Machine-learning estimates, not calculations

When diffusion of the As(W)-v(W) complex in W is calculated with ML-predicted r²SCAN, the migration barrier is 2.13 eV.

We ran surrogate HSE on the Y(Hf)–v(Hf) complex in HfO₂ (space group Pca2₁) and found that its E_bind (positive = bound) for Y(Hf)′ + v(Hf)× -> (Y(Hf)–v(Hf))′ is 0.37 eV.

When interstitial Pd diffusion in zinc-blende BN (space group F-43m) (net charge 0) is calculated with estimated r²SCAN, the migration barrier is 0.98 eV.

When the Ca(Si)–Cl(C) complex in 4H-SiC (space group P6₃mc) is calculated with ML-estimated HSE (remark: shallow levels aren't counted), the donor level (0/+1) above E_v is 2.58 eV.

When the As(In)–Si(O) complex in bixbyite In₂O₃ (space group Ia-3) is calculated with ML-predicted HSE, the E_bind (positive = bound) for neutral defects is 2.52 eV.

When the Cu(Zn)–Clᵢ complex in ZnO is calculated with estimated HSE (remark: shallow levels aren't counted), the donor level (0/+1) above E_v is 1.84 eV.

When the C(Al)–Sn(Al) complex in corundum (Al₂O₃) is calculated with ML-HSE (remark: shallow levels aren't counted), the transition level (-5/-4) above E_v is 8.02 eV.

We ran ML-estimated HSE on the W(Ga)–Gaᵢ complex in GaN and found that its E_bind (positive = bound) for neutral defects is 2.19 eV.